# Estimates from a network trained on simulations for materials that may not exist

Hf$_5$Rh$_7$ [Cmmm, #65] by ML-r2SCAN meta-GGA -> plasma frequency ω$_p$ 3.26 eV
PtSn/In$_2$AsP(001) Schottky contact by ML-r2SCAN meta-GGA -> specific interfacial energy 0.77 J/m²
Li2Sn2Se3 [P21/c], (010) surface by ML-r²SCAN+rVV10 -> surface formation energy 0.33 J/m²
Nb4CuPb [P4/mcc], (100) surface by ML-RPBE -> H adsorption energy (RPBE) -0.79 eV